Crystal, Symmetry, System, Functional, Remark, Result
Hg4In5Te, Pc, -, ML-HSE06 hybrid DFT, -, predicted band-gap energy 0.00 eV
Cu2MgSiS4, Pmn21, Cl on S's site, "an ML model of the study of a defect (r2SCAN+rVV10, against HSE06's band edges)", further charges may be stable, defect formation enthalpy at mid-gap E_F under the growth conditions most favourable to the defect 1.86 eV
La4Sm2Te, I-42d, -, ML-r2SCAN+rVV10, -, intraband plasma frequency 1.55 eV
BaInAlSe4, P4/nbm, -, ML-r2SCAN and r2SCAN+rVV10, -, ε(0) 9.0
Rh (110)/single-layer BiOI junction, -, -, ML-r2SCAN+rVV10, -, W_ad (unrelaxed) 1.05 J/m²
Si24As33Se43 glass, -, -, ML-r2SCAN+rVV10, a learned potential made the glass, elastic modulus 17.6 GPa
Sr2PtTiO6, Fm-3m, -, ML-HSE06 hybrid DFT, -, ion-clamped dielectric constant 5.55
PbNi2TiO6, R3, -, ML-r2SCAN+U, -, electron band mass 0.55 m_e